Surrogate-model predictions

When V₂C(010) on top of Pt₅Se₄(001) is calculated with surrogate r2SCAN+rVV10, the work of separation is 2.7 J/m².

We ran surrogate r2SCAN+rVV10 on TeO₃(01-12) on top of Ge₄As₂Te₇(0001) and found that its work of separation is 1.1 J/m².

When TiN(100) on top of Mo₂B(101) is calculated with surrogate r2SCAN+rVV10, the work of separation is 2.6 J/m².

When tetragonal MoO₂(101) on top of TiO₂(101) [I4₁/amd] is calculated with surrogate r2SCAN+rVV10 (remark: this method failed a lab check: work of separation), the work of separation is 1.7 J/m².

When ZrRu(100) on top of LuMg(110) is calculated with surrogate r2SCAN+rVV10, the work of separation is 4.4 J/m².

When CuTe(001) on top of Ag₂BaGeS₄(110) is calculated with surrogate r2SCAN+rVV10 (remark: this method failed a lab check: work of separation), the work of separation is 0.5 J/m².

When ZrGe(001) on top of ZrTe₅(010) is calculated with surrogate r2SCAN+rVV10, the work of separation is 1 J/m².

When Pd₄Se(100) on top of Cr₂AlC(0001) is calculated with surrogate r2SCAN+rVV10, the work of separation is 5.2 J/m².